1. YIn3TeSeS5 (space group Pnna, no. 52): ML-r2SCAN and r2SCAN+rVV10 static dielectric constant 16.6
2. junction between LaxY1−xInO3 (x = 0.5) and PbSnO3, (001) orientation, at the in-plane lattice constant of GdScO3: an ML model of a dielectric-dependent hybrid with spin–orbit coupling (remark: this method failed a lab check) electron barrier from the first layer into the second -1.37 eV
3. HfMn2O6 (space group Cm, no. 8): ML-r2SCAN+U and HSE06 static dielectric constant 18.9
4. Na6SrCl8 (space group Fm-3m), interstitial Sr: ML-r2SCAN with HSE06 band edges (remark: further charges may be stable) transition level above valence band (+1/0) 6.06 eV
5. WMoS4 (space group Pc, no. 7), (1 0 1)-oriented surface, from the bulk band edges: ML-HSE ionization potential 5.51 eV
6. CsSc2As3O11 (space group R-3m, no. 166), temperature: 300: ML-r²SCAN mean lattice thermal conductivity with one isotope of each element at 300 K by the Boltzmann equation in r2SCAN 1.96 W/(m K)
7. Na2CuO2 (space group I4/mmm, no. 139): ML-r²SCAN mean electron effective mass 7.0 electron masses
8. junction between In0.3125Ga0.6875As0.75Sb0.25 and InP, (001) orientation, at the in-plane lattice constant of InP: ML-HSE06 with spin–orbit coupling (remark: this method failed a lab check) hole barrier from the first layer into the second 0.71 eV
9. Li2PdAl (space group F-43m, no. 216): ML-r²SCAN estimated band gap 0.00 eV
10. Ra2Co2OSe2F2 (space group I4/mmm, no. 139): ML-r2SCAN and HSE06 static dielectric constant 14.1
11. Fr4TlBr5 (space group P-62c, no. 190): ML-r2SCAN+rVV10 mean electron effective mass 0.70 electron masses
12. Ni3IrO4 (space group Pm-3m): ML-HSE estimated band gap 0.00 eV